Learned estimates of DFT results for known or invented materials (not simulated directly)

When Ba2CaIn2N4 in P-31m, No. 162 is calculated with ML-r2SCAN meta-GGA, the static dielectric constant κ is 30. We ran ML-r²SCAN+rVV10 with HSE06 band edges on an Ag (111)/SrO-ended cubic perovskite-type SrTiO3 (001) stack and found that its n-type barrier height is 1.6 eV. When a Se-on-Lu antisite defect (SeLu) in LuCuSeS in P3m1, No. 156 (growth conditions giving the lowest defect formation energy) is calculated with ML-r²SCAN with HSE06 band edges (remark: further charges may be stable), the defect formation enthalpy with the Fermi energy at midgap is 1.8 eV. When Zn5Se4S in P-42m is calculated with ML-r2SCAN meta-GGA, the ε∞ (r2SCAN) is 6.2.